A fitted model's guesses for possibly hypothetical materials.

amorphous As43Ge23Sb5Te29 was studied in ML-r²SCAN+rVV10 (remark: a learned potential made the glass), where its density equals 5.25 g/cm³.